Surrogate-model predictions

| Formula | Functional | Work of separation [J/m2] |
|---|---|---|
| tetragonal Hf3Si2(110)/orthorhombic FeAl6(100) | ML-predicted r2SCAN+rVV10 | 3.5 |